Estimates for ideal, clean interfaces

crystal & theory & remark & work of separation [J/m^2] \\
\hline
Fm-3m GeTe(110) on P42/mnm MnO2(100) & surrogate r²SCAN+rVV10 & - & 1.06 \\
NbP(101) deposited on Ge(110) & surrogate r²SCAN+rVV10 & this method failed a lab check: work of separation & 2.06 \\
Im-3m K(100) on Fm-3m Pt(110) & surrogate r²SCAN+rVV10 & - & 2.12 \\
CoSi$_{2}$(110) deposited on CuAu(110) & surrogate r²SCAN+rVV10 & - & 2.98 \\
Nb$_{2}$AlC(0001) deposited on Li$_{3}$Sb(111) & surrogate r²SCAN+rVV10 & this method failed a lab check: work of separation & 1.67 \\
lithiophosphate-type Li$_{3}$PO$_{4}$(010) covered by Sb(0001) & surrogate r²SCAN+rVV10 & this method failed a lab check: a work of adhesion's change between two substrates & 0.26 \\
P6/mmm TaB2(10-11) on P4/mmm FePt(101) & surrogate r²SCAN+rVV10 & - & 3.28 \\
Mg(0001) on Li3PO4(010) (lithiophosphate structure) & surrogate r²SCAN+rVV10 & this method failed a lab check: a work of adhesion's change between two substrates & 0.42 \\
ZrNi$_{3}$(10$\bar{1}$1) deposited on CaMoO$_{4}$(101) & surrogate r²SCAN+rVV10 & this method failed a lab check: work of separation & 2.02 \\
NbSe$_{3}$(001) deposited on Ca$_{3}$SnO(100) & surrogate r²SCAN+rVV10 & this method failed a lab check: work of separation & 1.32 \\
Ti$_{3}$AlN(100) deposited on WC(10$\bar{1}$0) & surrogate r²SCAN+rVV10 & - & 5.2 \\
Cmcm ZrSi(001) on R-3m Ba3P2O8(0001) & surrogate r²SCAN+rVV10 & this method failed a lab check: work of separation & 0.87 \\
P4/nmm Ta2Se(001) on I4/mmm Pt2Si(112) & surrogate r²SCAN+rVV10 & - & 0.78 \\
Fm-3m LaMg3(111) on Cmcm ZrGe2(010) & surrogate r²SCAN+rVV10 & - & 2.6 \\
Y$_{3}$Ge$_{5}$(011) deposited on AlB2-type YSi$_{2}$(10$\bar{1}$0) & surrogate r²SCAN+rVV10 & - & 1.79 \\
HoTe(100) deposited on Ca$_{2}$PI(10$\bar{1}$4) & surrogate r²SCAN+rVV10 & this method failed a lab check: work of separation & 0.94 \\
P42/mnm CrO2(100) on I4/mmm Ba2SnO4(001) & surrogate r²SCAN+rVV10 & this method failed a lab check: work of separation & 0.62 \\
Im-3m V(111) on P6/mmm SrAg5(10-10) & surrogate r²SCAN+rVV10 & - & 2.81 \\
monoclinic Al$_{2}$O$_{3}$(100) deposited on K$_{2}$SO$_{4}$(001) & surrogate r²SCAN+rVV10 & - & 0.38 \\
P3121 Te(10-10) on Pmn21 Te2SO7(010) & surrogate r²SCAN+rVV10 & - & 0.18 \\
HfSiO$_{4}$(100) deposited on KAuO$_{2}$(011) & surrogate r²SCAN+rVV10 & - & 0.81 \\
Pt(100) deposited on ZrTe(10$\bar{1}$1) & surrogate r²SCAN+rVV10 & - & 4.13 \\
Cu$_{2}$SnTe$_{3}$(010) deposited on Pt$_{2}$Ge$_{3}$(100) & surrogate r²SCAN+rVV10 & - & 1.51 \\
ZrS$_{2}$(0001) deposited on CuInTe$_{2}$(103) & surrogate r²SCAN+rVV10 & - & 0.29 \\